ML-r2SCAN+U gives triclinic CdF5Fe (P-1, No. 2) a largest atomic moment of 4.1 μB.

ML-r2SCAN+rVV10 gives monoclinic Ge10In9S21Te6Y6 (P2/m, No. 10) a vibrational free energy (200 K) of 2.7 meV/atom.

ML-r2SCAN+rVV10 predicts that monoclinic SeTe5Y6 (C2/m, No. 12) has a density of 6.15 g/cm³.

ML-r2SCAN meta-GGA predicts that trigonal AlGaSn (P3m1, No. 156) has a lowest plasmon of 14.0 eV.

ML-r2SCAN meta-GGA predicts that tetragonal Co3Ni8Pt4 (P4/mmm, No. 123) has a rms Fermi velocity of 3.88 ×10⁵ m/s.

ML-r2SCAN+rVV10 predicts that monoclinic MnTaTe4 (C2/m, No. 12) has an elastic constant (C44) of 22.7 GPa.

ML-r2SCAN+rVV10 gives Mg4Se3S (Pmn21) a vibrational free energy (1000 K) of -357 meV/atom.

ML-r2SCAN shifted to the HSE06 gap + spin-orbit coupling predicts that GdBiBr2O8 (P-1) has a birefringence at 589 nm of 0.103.

ML-r2SCAN+rVV10 gives PrMg(110) (Pm-3m)/GdGaO3(100) (Pnma) a shortest distance across of 2.11 Å.

ML-r2SCAN meta-GGA gives hexagonal HfPtZn (P-62m, No. 189) an interband ε2 (5 eV) of 9.9.

ML-r2SCAN meta-GGA predicts that tetragonal O6PdSbZn (P4_2nm, No. 102) has a vibrational free energy (100 K) of 67.4 meV/atom.

ML-r2SCAN meta-GGA gives orthorhombic Ba3CoMo2O10 (Cmce, No. 64) a magnon bandwidth of 6.0 meV.